Surrogate-model predictions

Compound	Space group	Case	Functional	Result
rutile (TiO2)	-	Ti-site vacancy next to Ti-site Re	ML-predicted HSE06	binding energy (positive if they attract) (between neutral defects) 4.44 eV
cubic Y2O3	-	Y-site Zn next to Y-site Sb	ML-estimated HSE06	binding energy (positive if they attract) (Sb_Y(0) + Zn_Y(-1) → Sb_Y–Zn_Y(-1)) 0.42 eV
h-BN	P63/mmc	interstitial Cr next to interstitial F	estimated HSE06	binding energy (positive if they attract) (Cr_i(+1) + F_i(-1) → Cr_i–F_i(0)) 1.85 eV
zincblende SiC	-	Si-site Ti next to C-site Sn	ML-HSE06	binding energy (positive if they attract) (Sn_C(0) + Ti_Si(0) → Sn_C–Ti_Si(0)) 0.45 eV